None of the values below was calculated or measured; each is a machine-learned estimate of what the named method would yield. Some random noise has been added.

For a single Ag interstitial held at the vacancy-dopant cluster BeV in diamond-cubic Ge (Fd-3m) (remark: all defects neutral), the binding energy of the added interstitial expected from ML-HSE06 is about 3.71 eV.
The entry for an extra Hf atom between lattice sites added to the Be3V cluster in diamond cubic silicon (Fd3̄m) records the ML-HSE06 interstitial binding energy (relative to the existing neutral cluster and a distant neutral interstitial, positive if bound) as about 2.4 eV.
Note that the ML-HSE06 capture energy (drop in energy on adding one neutral interstitial to the neutral cluster) for the defect in diamond-cubic Ge (Fd-3m, No. 227) made by adding interstitial F to a cluster of two Se substituted next to a vacancy is about 2.1 eV.
Checked the ML-HSE06 pair binding energy (neutral pair from neutral constituents, energy cost of separating the pair) for a nickel–zinc defect pair (Ni$_{\mathrm{Si}}$–Zn$_{\mathrm{Si}}$) in zinc-blende SiGe (long-range-ordered alloy) and got about 0.99 eV.
Here the E_bind (energy cost of separating the pair) for neutral pair from neutral constituents for the complex formed by gallium incorporated on the germanium sublattice and sodium incorporated on the germanium sublattice (GaGe–NaGe) in zinc-blende GeSi (F-43m, #216, ordered alloy) is given by ML-HSE06 as about 0.8 eV.
For reference, the ML-HSE06 binding energy (positive if they attract) (between neutral defects) for Niᵢ-Se_Si in elemental silicon-I is 0.67 eV.
At the ML-HSE06 level, the complex binding energy for neutral defects (energy released on pairing) for H on Si's site next to P on Ge's site in zinc-blende SiGe (F-43m, an ordered alloy) is about 1.7 eV.
In the case of the (Sr_Si–Fᵢ) defect complex in zinc-blende Si₀.₅Ge₀.₅ (alloy in an ordered configuration), the association energy for neutral pair from neutral constituents (positive if bound) from ML-HSE06 is 1.56 eV.
The value we adopt for the ML-HSE06 E$_b$ (positive if bound) for neutral defects of interstitial Cr next to interstitial Pt in diamond-cubic Ge (Fd-3m) is 1.3 eV.
The table lists the ML-HSE06 binding energy (positive if they attract) (between neutral defects) for a niobium–sulfur defect pair (Nb_{Si}–S_{Si}) in Si-I as about 1.9 eV.
The binding energy of the complex (neutral pair from neutral constituents, > 0 is attractive) for the complex formed by a B dopant on a Si site and a Pt dopant on a Ge site in zinc-blende Si<sub>0.5</sub>Ge<sub>0.5</sub> (ordered alloy phase), according to ML-HSE06, is about -0.2 eV.
Result for a B interstitial defect paired with a Sc interstitial defect in diamond cubic Si (Fd-3m), ML-HSE06 level, pairing energy for neutral pair from neutral constituents (positive means attraction): about 2.1 eV.
For the association energy (neutral pair from neutral constituents, positive if bound) of a pair made of F at an interstitial site and a substitutional Bi impurity in diamond-cubic Ge (Fd-3m), ML-HSE06 yields 1.58 eV.
Estimated pair binding energy for neutral pair from neutral constituents (isolated defects minus complex) for Co_Ge-Zn_i in zinc-blende SiGe (chemically ordered alloy) (ML-HSE06): 2.2 eV.
The attachment energy (one extra neutral interstitial joining a neutral cluster, positive if bound) for the Nb interstitial held at the Ga2V complex in diamond-cubic Ge (Fd-3m), according to ML-HSE06, is 2.38 eV.
The ML-HSE06 E_bind (neutral defects, positive = bound) for the magnesium-tungsten pair (Mg_{Si}–W_{Ge}) in zincblende Si0.5Ge0.5 (ordered alloy) is 0.8 eV.
